# Predictions of a model fitted to DFT

| formula | theory | remark | εs |
|---|---|---|---|
| In0.53Te0.47O1.735 glass | ML-r2SCAN | a learned potential made the glass | 16.9 |
| Ge0.36Sb0.12Te0.45Se0.07 glass | ML-r2SCAN | a learned potential made the glass | 34.9 |